Surrogate-model predictions

crystal	system	method	result
c-Si	H interstitial next to the Na_i defect	surrogate HSE06	association energy for H_i(-1) + Na_i(+1) → H_i–Na_i(0) 1 eV
ferroelectric orthorhombic HfO2	substitutional Na on the Hf sublattice beside F in place of one O atom	ML-estimated HSE06	binding energy (positive if they attract) (F_O(-1) + Na_Hf(-3) → F_O–Na_Hf(-4)) 0.42 eV